Machine-learning estimates, not calculations

Calculations on Sr(0001) deposited on YScO₃(110) with estimated r²SCAN+rVV10 (remark: this method failed a lab check: work of separation) yield a work of separation of 1.24 J/m².

Calculations on In(101) deposited on Co₂AlSi₂(0001) with estimated r²SCAN+rVV10 yield a work of separation of 1.54 J/m².

Calculations on Hf₂Ge(112) deposited on PrH₂(111) with estimated r²SCAN+rVV10 yield a work of separation of 1.99 J/m².

With estimated r²SCAN+rVV10, we obtain for PbCl₂(100) deposited on CdTe(100) a work of separation of 0.44 J/m².

Calculations on hexagonal Co(0001) deposited on Cu₃Al(021) with estimated r²SCAN+rVV10 yield a work of separation of 3.83 J/m².

Calculations on the interface between K(110) and NbO(110) with estimated r²SCAN+rVV10 (remark: this method has passed no lab check, and failed one on pairs that react) yield a work of separation of 0.91 J/m².

Calculations on the interface between Pt(111) and Al-terminated LiAlO₂(101) with estimated r²SCAN+rVV10 (remark: this method failed a lab check: a work of adhesion's change between two substrates) yield a work of separation of 1.45 J/m².

With estimated r²SCAN+rVV10, we obtain for NbGa₃(001) deposited on MnPd(101) a work of separation of 3.18 J/m².

With estimated r²SCAN+rVV10, we obtain for DyH₂(110) deposited on TiSi₂(021) [Cmcm] a work of separation of 1.88 J/m².

Calculations on NdSe₂(100) deposited on RbNdSe₂(101̄1) with estimated r²SCAN+rVV10 yield a work of separation of 0.42 J/m².

With estimated r²SCAN+rVV10, we obtain for MgAl₂C₂(0001) deposited on CaMg₂As₂(0001) a work of separation of 0.81 J/m².

Calculations on P-62m TaN(10-11) on R-3 ZnSnF6(01-12) with estimated r²SCAN+rVV10 (remark: this method failed a lab check: work of separation) yield a work of separation of 1.45 J/m².

Calculations on LuMg(111) deposited on YB₆(111) with estimated r²SCAN+rVV10 yield a work of separation of 2.06 J/m².

With estimated r²SCAN+rVV10, we obtain for CuAl(101̄) deposited on Ti₃AlC₂(0001) a work of separation of 3.72 J/m².

With estimated r²SCAN+rVV10, we obtain for Pt(100) deposited on Ru₅Si₃(100) a work of separation of 4.67 J/m².

With estimated r²SCAN+rVV10, we obtain for P-3m1 SrMg2Bi2(10-11) on Pbam Bi2Al4O9(010) a work of separation of 0.7 J/m².